Estimates, from a fitted model

# ML-estimated thermal conductivity [W/(m K)]
In2Ca4O2Se5 1.31
LiY0.9Er0.1F4 4.74
GdSbSe2O 1.49
Sm3Si3Ni2 11.3
SnBeBaS4 1.36
HfTe4.9S0.1 3.70
Mg0.7Cu0.3O 8.6
Mo1.5V3.5SiB2 27.0
Te3Mn2 1.33
Zr2CoO5 3.54
Ca3Ga3Ge2SbO14 1.77
SnRb8O5 0.79
SrS3 1.80
Si2MgCo 15.6
NdRuS2O 2.27
SrH2O2 8.1
YEuO3 4.54
GaRbSe2 [C2/c] 1.43
Na0.25K0.75I [Fm-3m] 1.30
AlTiSb3 10.0
SrFBaBiSe3 0.67
Hf0.48Sc0.52O1.926 2.60
K4CdAs2S8 0.88
Bi2Cu3Co3Na2O10 2.44
Ta4.8Nb0.2Si3 17.6
BeP2Si 65
FeZrSb 9.2
BeGeAs2 [I-42d] 36.2
ScSeNO3 2.98
Ba0.9Ga0.1Si2 2.73
BiPSe4 [P-1] 1.03
SrBa2As2 1.29